Machine-learning estimates for possibly hypothetical materials (not first-principles results)

1. SnNbTe4 (P2/m): ML-r²SCAN+rVV10 K_0 29.3 GPa